Machine-learning estimates, not calculations

estimated r²SCAN+rVV10 predicts that MnPS3(001) on SrMg2N2(0001) has a work of interfacial separation of 0.61 J/m^2.

estimated r²SCAN+rVV10 gives Os(10-10) on Mo3Si(110) a work of interfacial separation of 5.56 J/m^2.